F-43m GaAs (110) deposited on P63/mmc GaS (0001) by ML-r²SCAN+rVV10 with HSE06 band edges → valence band offset E_v(film) − E_v(substrate) 0.9 eV
non-crystalline Si0.5Mg0.38Al0.12O1.56 by ML-r²SCAN (remark: a learned potential made the glass) → formation energy E_f -2.9 eV per atom
junction between AlGaAs (43.75% Al) and In0.0625Al0.9375As0.0625P0.9375, coherently strained to (001)-oriented GaAs by ML-HSE06 with spin–orbit coupling (remark: this method failed a lab check) → valence band offset E_v(first layer) − E_v(second layer) 0.6 eV
Na3La2NpS6 [C2/m] by ML-r²SCAN+rVV10 → ΔH_f -2.1 eV per atom
Ag2ZnPtS4 [I-42m] by ML-r²SCAN+rVV10 → estimated band gap 0.0 eV
K4Cu2O3 [C2/c] by ML-HSE → ε_∞ 3.0
LaPdPtBi2 [P21/m] by ML-r²SCAN+rVV10 → estimated band gap 0.0 eV
bilayer InI3 by ML-r²SCAN+rVV10 (remark: this method failed a lab check) → ideal work of separation 0.19 J/m2
LiGd2TaO6 [P21/c] by ML-r²SCAN (remark: without LO-TO splitting) → ω_max(Γ) 753 cm^-1
non-crystalline Zr0.36Mg0.25Al0.2B0.19O1.56 by ML-r²SCAN+rVV10 (remark: a learned potential made the glass) → elastic modulus (E) 122 GPa
EuInC(110) surface [P4/nmm] by ML-r²SCAN → work function φ 3.2 eV
Al-doped Ir at 600 K by ML-r²SCAN → intergranular segregation free energy -0.2 eV